Estimated by a model fitted to DFT

{"formula": "monoclinic ZrO2", "sg": "P21/c", "case": "Ba on Zr's site next to Se on O's site", "xc": "ML-estimated HSE06 hybrid DFT", "binding energy (positive = bound) for neutral defects [eV]": 1.94}
{"formula": "zinc-blende GaAs", "sg": "F-43m", "case": "Cu on Ga's site next to interstitial Fe", "xc": "ML-predicted HSE06 hybrid DFT", "remark": "shallow levels aren't counted", "(0/−) thermodynamic transition level below the conduction band edge [eV]": 0.99}
{"formula": "monoclinic hafnium dioxide", "case": "P_{Hf}-Y_{Hf} pair", "xc": "estimated HSE06 hybrid DFT", "binding energy (positive = bound) for (P_{Hf}-Y_{Hf})⁺ from P_{Hf}⁺ + Y_{Hf}⁰ [eV]": 0.72}
{"formula": "corundum (aluminium oxide)", "case": "Zr_{Al}-Cuᵢ pair", "xc": "ML-predicted HSE06 hybrid DFT", "binding energy (positive = bound) for neutral defects [eV]": 2.14}
{"formula": "4H-carborundum", "sg": "P6₃mc, no. 186", "case": "v_{Si}-Mnᵢ pair", "xc": "surrogate HSE06 hybrid DFT", "binding energy (positive = bound) for Fermi energy at mid-gap [eV]": 4.55}
{"formula": "bixbyite indium sesquioxide", "case": "As_{O}-Hᵢ pair", "xc": "ML-predicted HSE06 hybrid DFT", "binding energy (positive = bound) for Fermi level at the host's own trapped hole's level [eV]": -1.45}
{"formula": "rutile (titanium(IV) oxide)", "case": "As_{O}-B_{Ti} pair", "xc": "surrogate HSE06 hybrid DFT", "remark": "shallow levels aren't counted", "(4+/2+) thermodynamic transition level above the valence band edge [eV]": 1.92}
{"formula": "wurtzite AlN", "sg": "P63mc", "case": "Si on Al's site next to Sn on Al's site", "xc": "ML-predicted HSE06 hybrid DFT", "remark": "shallow levels aren't counted", "(2+/0) thermodynamic transition level above the valence band edge [eV]": 3.87}
{"formula": "2H-molybdenum(IV) sulfide", "case": "Ag_{Mo}-Re_{Mo} pair", "xc": "ML-predicted HSE06 hybrid DFT", "binding energy (positive = bound) for neutral defects [eV]": 1.17}
{"formula": "alpha-quartz silicon(IV) oxide", "sg": "P3₂21, no. 154", "case": "Sn_{Si}-Sn_{Si} pair", "xc": "estimated HSE06 hybrid DFT", "binding energy (positive = bound) for (Sn_{Si}-Sn_{Si})⁰ from Sn_{Si}⁰ + Sn_{Si}⁰ [eV]": -0.15}
{"formula": "elemental silicon (Si)", "case": "Te_{Si}-Coᵢ pair", "xc": "ML-predicted HSE06 hybrid DFT", "binding energy (positive = bound) for (Te_{Si}-Coᵢ)⁰ from Te_{Si}⁰ + Coᵢ⁰ [eV]": 0.45}
{"formula": "beta-gallia", "sg": "C2/m, no. 12", "case": "As_{O}-Mn_{Ga} pair", "xc": "estimated HSE06 hybrid DFT", "remark": "shallow levels aren't counted", "(2+/+) thermodynamic transition level above the valence band edge [eV]": 1.85}
{"formula": "rhombohedral yttrium oxide fluoride", "case": "diffusion of the Nb_{Y}-v_{Y} complex, q=-1", "xc": "surrogate r2SCAN meta-GGA", "migration barrier [eV]": 3.47}
{"formula": "beta-trisilicon tetranitride", "case": "Sn_{Si}-v_{N} pair", "xc": "ML-HSE06 hybrid DFT", "binding energy (positive = bound) for (Sn_{Si}-v_{N})⁰ from Sn_{Si}⁰ + v_{N}⁰ [eV]": 1.97}
{"formula": "C", "sg": "Fd-3m", "case": "N on C's site next to interstitial vanadium (V, which isn't a vacancy)", "xc": "ML-estimated HSE06 hybrid DFT", "binding energy (positive = bound) for Fermi energy at mid-gap [eV]": 2.26}
{"formula": "monoclinic indium gallium zinc oxide (InGaZnO₄)", "sg": "P2/m, no. 10", "case": "P_{In}-v_{Ga} pair, ordered alloy", "xc": "estimated HSE06 hybrid DFT", "remark": "shallow levels aren't counted", "(2+/0) thermodynamic transition level above the valence band edge [eV]": 1.09}
{"formula": "fluorite calcium difluoride", "case": "As_{F}-O_{F} pair", "xc": "ML-HSE06 hybrid DFT", "remark": "shallow levels aren't counted", "(−/2−) thermodynamic transition level above the valence band edge [eV]": 6.14}
{"formula": "wurtzite beryllium monoxide", "case": "migration of the titanium interstitial, q=0", "xc": "ML-r2SCAN meta-GGA", "migration barrier [eV]": 1.22}
{"formula": "HfSiO4", "sg": "I41/amd", "case": "Fe on Hf's site next to interstitial Si", "xc": "estimated HSE06 hybrid DFT", "binding energy (positive = bound) for (Fe_{Hf}-Siᵢ)³⁺ from Fe_{Hf}⁻ + Siᵢ⁴⁺ [eV]": 3.04}
{"formula": "rhombohedral lanthanum aluminum oxide", "sg": "R-3c, no. 167", "case": "Mg_{Al}-S_{O} pair", "xc": "ML-predicted HSE06 hybrid DFT", "binding energy (positive = bound) for neutral defects [eV]": 1.12}
{"formula": "gallium mononitride (GaN)", "case": "Ga_{N}-O_{N} pair", "xc": "surrogate HSE06 hybrid DFT", "remark": "shallow levels aren't counted", "(2+/+) thermodynamic transition level above the valence band edge [eV]": 1.29}
{"formula": "bixbyite scandium(III) oxide", "case": "migration of the vanadium interstitial, q=+2", "xc": "surrogate r2SCAN meta-GGA", "migration barrier [eV]": 2.15}
{"formula": "zinc blende Si₀.₅Ge₀.₅", "sg": "F-43m, no. 216", "case": "S_{Ge}-Niᵢ pair, ordered alloy", "xc": "ML-estimated HSE06 hybrid DFT", "binding energy (positive = bound) for (S_{Ge}-Niᵢ)⁺ from S_{Ge}⁺ + Niᵢ⁰ [eV]": 0.34}
{"formula": "NiSi", "sg": "Pnma", "case": "Y migration by the vacancy mechanism, orthorhombic, on Ni's site, paired with a vacancy of Ni", "xc": "ML-r2SCAN meta-GGA", "migration barrier [eV]": 2.63}
{"formula": "Si2N2O", "sg": "Cmc21", "case": "Si on N's site next to Ti on Si's site", "xc": "ML-estimated HSE06 hybrid DFT", "binding energy (positive = bound) for (Si_{N}-Ti_{Si})³⁺ from Si_{N}²⁺ + Ti_{Si}⁰ + h⁺ [eV]": 2.62}
{"formula": "CuAu-type In₀.₅Ga₀.₅As", "case": "manganese dopant on an indium site adjacent to a vanadium interstitial, ordered alloy", "xc": "ML-HSE06 hybrid DFT", "binding energy (positive = bound) for Fermi energy at the conduction band edge [eV]": 0.91}
{"formula": "indium monophosphide (InP)", "case": "Ba_{In}-Sn_{In} pair", "xc": "estimated HSE06 hybrid DFT", "remark": "shallow levels aren't counted", "(+/0) thermodynamic transition level below the conduction band edge [eV]": 1.26}
{"formula": "hexagonal BN", "case": "complex of Zn replacing B and Sn replacing B", "xc": "ML-estimated HSE06 hybrid DFT", "binding energy (positive = bound) for neutral defects [eV]": 3.16}
{"formula": "magnesium monoxide (MgO)", "case": "Hf_{Mg}-v_{Mg} pair", "xc": "surrogate HSE06 hybrid DFT", "binding energy (positive = bound) for (Hf_{Mg}-v_{Mg})⁻ from Hf_{Mg}⁺ + v_{Mg}²⁻ [eV]": 1.17}
{"formula": "tungstenite (tungsten(IV) sulfide)", "sg": "P6₃/mmc, no. 194", "case": "Re_{W}-Coᵢ pair", "xc": "estimated HSE06 hybrid DFT", "remark": "shallow levels aren't counted", "(+/0) thermodynamic transition level above the valence band edge [eV]": 0.76}
{"formula": "tetragonal SnO", "case": "complex of Re replacing Sn and La replacing Sn", "xc": "ML-estimated HSE06 hybrid DFT", "binding energy (positive = bound) for (La_{Sn}-Re_{Sn})⁺ from La_{Sn}⁻ + Re_{Sn}²⁺ [eV]": 0.76}
{"formula": "wurtzite ZnO", "sg": "P63mc", "case": "Be on Zn's site next to interstitial vanadium (V, which isn't a vacancy)", "xc": "estimated HSE06 hybrid DFT", "binding energy (positive = bound) for Fermi energy at mid-gap [eV]": 0.71}